Within ML-r²SCAN, Ag4 Au6 Ga1 In2 Sr2 (I4mm, No. 107) is found to have an enthalpy of formation of -0.36 eV per atom. Within ML-r²SCAN+rVV10, Mg6 S2 Se3 Te1 (P$\bar{1}$, No. 2) is found to have an enthalpy of formation of -1.44 eV per atom.